Machine-learning estimates for materials that may not exist (not first-principles results):

With ML-DFT-r2SCAN, we obtain for tetragonal K₂Rb₄TlSF₇ in I4/mmm, No. 139 a r2SCAN gap without the coupling of 1.8 eV.